Neither calculated nor measured, every value below is a machine-learned model's estimate of what the named method would find. Some random noise has been added.

ML-DFT-r2SCAN predicts the relaxed separation work (lower of the values for leaving the impurity on the film or on the substrate) for the Pt(111)/Al2SiO5(001) interface with 3.3e14 atoms/cm² of nitrogen (remark: not checked against measurements) to be 0.5 J/m2.
Using ML-r2SCAN+rVV10, we find that the work of separation (relaxed separated slabs minus the joined interface, per unit area, with the impurity on its preferred side) for the interface between Al3Sc(111) and IrO2(100) containing fluorine at a coverage of 3/4 ML (remark: this method has passed no lab check, and failed one on pairs that react) is 5.2 J/m2.
With ML-DFT-r2SCAN, the relaxed work of adhesion for TiN(001) deposited over aluminum at an areal density of 13.5 nm^-2 on Ti-ended Ti2AlC(0001) (remark: not checked against measurements) is 1.1 J/m2.
ML-DFT-r2SCAN puts the relaxed work of separation for Ta(110) bonded to tetragonal zirconia-structured HfO2(001) with 2.6e14 chlorine atoms per square centimetre in between (remark: not checked against measurements) at about 0.5 J/m2.
If ML-r2SCAN+rVV10 is used for the Ir(001)/Li2CO3(001) interface after the addition of manganese at 2.9 atoms per nm² (remark: this method failed a lab check: a work of adhesion's change between two substrates), the resulting interfacial work of separation is 0.9 J/m2.
For Cu(111) in contact with RhSi(001) across an interface containing 8.0e14 aluminum atoms per square centimetre (remark: this method has passed no lab check, and failed one on pairs that react), the relaxed work of separation at the ML-r2SCAN+rVV10 level of theory is 2.83 J/m2.
The ML-DFT-r2SCAN value of the relaxed separation work for the Cu(111)/Sr-ended SrZrO3(101) interface with an amount of chromium equivalent to 0.17 ML (remark: not checked against measurements) is 0.82 J/m2.
Our ML-DFT-r2SCAN estimate of the interfacial work of separation (both surfaces relaxed, impurity retained by the one that binds it more strongly) for an overlayer of Ir(111) on Al-ended Ti3AlC2(0001) with 10.5 atoms/nm² of oxygen at the buried interface (remark: not checked against measurements) is 2.98 J/m2.
The predicted interfacial work of separation (both surfaces relaxed, impurity retained by the one that binds it more strongly) for a film of La(111) on Ti-ended TiB2(0001) with 4.2 atoms/nm² of zirconium at the interface (remark: this method has passed no lab check, and failed one on pairs that react), using ML-r2SCAN+rVV10, is about 2.61 J/m2.
Within ML-DFT-r2SCAN, the film-substrate work of separation (including relaxation, with the impurity remaining on the surface where it is more stable) for the Rh(111)-on-β-gallia-structured Ga2O3(010) interface carrying 8.0e14 chlorine atoms per square centimetre (remark: not checked against measurements) comes to 0.2 J/m2.
ML-r2SCAN+rVV10 puts the relaxed work of adhesion for the Zn(0001)-on-corundum-structured Al2O3(0001) interface carrying 8.9 atoms/nm² of oxygen (remark: this method failed a lab check: a work of adhesion's change between two substrates) at about 1.9 J/m2.
For B-ended ScB2(11-21) covered first with a sheet density of 1.9e14 hydrogen atoms per cm² and then with Sb(0001) (remark: not checked against measurements), ML-DFT-r2SCAN gives the work of separation as 1.0 J/m2.
In the case of Cu3Au(111)/tetragonal zirconia-structured ZrO2(101) with 1.0e15 phosphorus atoms per square centimetre between film and substrate (remark: this method failed a lab check: a work of adhesion's change between two substrates), the work of separation (relaxed separated slabs minus the joined interface, per unit area, with the impurity on its preferred side) from ML-r2SCAN+rVV10 is about 0.4 J/m2.
Result for Ir(111) deposited over 5.8 atoms of chromium per square nanometre on Na2O(111) (remark: not checked against measurements), ML-DFT-r2SCAN level, work of adhesion (energy per area to part the interface into relaxed surfaces, leaving the impurity where the energy is lower): about 2.4 J/m2.
We consider the Ce(111)/ZrC(001) junction incorporating nitrogen at an areal density of 9.0 nm^-2 (remark: not checked against measurements), for which the ML-DFT-r2SCAN work of adhesion (energy per area to part the interface into relaxed surfaces, leaving the impurity where the energy is lower) is 1.3 J/m2.
We report the ML-DFT-r2SCAN relaxed work of separation (impurity left on the energetically preferred surface) for Co(0001) in contact with Y2SiO5(-111) across an interface containing 6.6e14 atoms/cm² of boron (remark: not checked against measurements) as about 1.9 J/m2.
Here the interfacial work of separation (both surfaces relaxed, impurity retained by the one that binds it more strongly) for an interface holding 4.1 carbon atoms per square nanometre between Zn(0001) and Ti-ended Ti5Si3(10-11) (remark: not checked against measurements) is given by ML-DFT-r2SCAN as 1.7 J/m2.
Question: For a film of Ir(001) on Nb2C(01-11) with 1.1e15 nitrogen atoms per square centimetre at the interface (remark: this method has passed no lab check, and failed one on pairs that react), what is the impurity-modified work of separation in ML-r2SCAN+rVV10? Answer: 2.4 J/m2.
